# Learned estimates of DFT results for real and hypothetical materials (not calculations)

Calculations on a-HfO2 with a crystalline Pb3WC4 metal gate, interfacial oxygen 7 nm⁻² with ML-r2SCAN meta-GGA (remark: a learned potential made the glass) yield a unrelaxed work of separation of 2.32 J/m².
With ML-r2SCAN meta-GGA, we obtain for a-ZrO2 with a Pd3Ni metal gate, interfacial oxygen 7 nm⁻² (remark: a learned potential made the glass) a unrelaxed work of separation of 2.27 J/m².
With ML-r2SCAN meta-GGA, we obtain for a-SiO2 with a CuMo metal gate (remark: a learned potential made the glass) a unrelaxed work of separation of 0.72 J/m².
With ML-r2SCAN meta-GGA, we obtain for a-Al2O3 with a Pt3Tl metal gate (remark: a learned potential made the glass) a unrelaxed work of separation of 0.67 J/m².
With ML-r2SCAN meta-GGA, we obtain for a-ZrO2 with a Pb3Pd metal gate (remark: a learned potential made the glass) a unrelaxed work of separation of 0.20 J/m².
With ML-r2SCAN meta-GGA, we obtain for largely disordered Tc3Zr on amorphous SiO2 (remark: a learned potential made the glass) a unrelaxed work of separation of 2.52 J/m².
With ML-r2SCAN meta-GGA, we obtain for a-ZrO2 with an Ag3Sn metal gate (remark: a learned potential made the glass) a unrelaxed work of separation of 0.45 J/m².
With ML-r2SCAN meta-GGA, we obtain for a-Al2O3 with a crystalline TiW metal gate (remark: a learned potential made the glass) a unrelaxed work of separation of 3.61 J/m².
Calculations on a-HfO2 with a Zr3W metal gate with ML-r2SCAN meta-GGA (remark: a learned potential made the glass) yield a unrelaxed work of separation of 3.54 J/m².
With ML-r2SCAN meta-GGA, we obtain for InTi on amorphous ZrO2 (remark: a learned potential made the glass) a unrelaxed work of separation of 2.12 J/m².
Calculations on a-ZrO2 with a crystalline ZnN metal gate with ML-r2SCAN meta-GGA (remark: a learned potential made the glass) yield a unrelaxed work of separation of 1.85 J/m².
With ML-r2SCAN meta-GGA, we obtain for a-HfO2 with a Lu3Fe metal gate (remark: a learned potential made the glass) a unrelaxed work of separation of 3.76 J/m².
With ML-r2SCAN meta-GGA, we obtain for a-HfO2 with a W3Si metal gate (remark: a learned potential made the glass) a unrelaxed work of separation of 2.08 J/m².
Calculations on a-Al2O3 with a Pt3Mg metal gate, interfacial oxygen 7 nm⁻² with ML-r2SCAN meta-GGA (remark: a learned potential made the glass) yield a unrelaxed work of separation of 2.74 J/m².
With ML-r2SCAN meta-GGA, we obtain for crystalline Ru3Ti on amorphous Al2O3 (remark: a learned potential made the glass) a unrelaxed work of separation of 2.64 J/m².
Calculations on a-Al2O3 with a W3Zn metal gate with ML-r2SCAN meta-GGA (remark: a learned potential made the glass) yield a unrelaxed work of separation of 1.53 J/m².
Calculations on a-Al2O3 with a crystalline NbRe metal gate with ML-r2SCAN meta-GGA (remark: a learned potential made the glass) yield a unrelaxed work of separation of 2.92 J/m².
Calculations on a-ZrO2 with a crystalline Ti3HfN4 metal gate with ML-r2SCAN meta-GGA (remark: a learned potential made the glass) yield a unrelaxed work of separation of 2.23 J/m².
Calculations on a-HfO2 with a Bi3Ti metal gate, interfacial oxygen 2 nm⁻² with ML-r2SCAN meta-GGA (remark: a learned potential made the glass) yield a unrelaxed work of separation of 1.80 J/m².
Calculations on crystalline Nb3ScC4 on amorphous Al2O3 with 2 O/nm² between them with ML-r2SCAN meta-GGA (remark: a learned potential made the glass) yield a unrelaxed work of separation of 3.01 J/m².
With ML-r2SCAN meta-GGA, we obtain for crystalline HfTaC2 on amorphous SiO2 (remark: a learned potential made the glass) a unrelaxed work of separation of 1.07 J/m².
With ML-r2SCAN meta-GGA, we obtain for a-HfO2 with a crystalline TaAlN2 metal gate (remark: a learned potential made the glass) a unrelaxed work of separation of 2.59 J/m².
Calculations on a-SiO2 with a crystalline Mo3WN4 metal gate with ML-r2SCAN meta-GGA (remark: a learned potential made the glass) yield a unrelaxed work of separation of 0.99 J/m².
With ML-r2SCAN meta-GGA, we obtain for a-Al2O3 with a largely disordered LuCr metal gate, interfacial oxygen 4.5 nm⁻² (remark: a learned potential made the glass) a unrelaxed work of separation of 3.59 J/m².